rhombohedral Cs4Mg7Se6Si10 in R3c, (11-20) face; ML-r²SCAN; IP 3.27 eV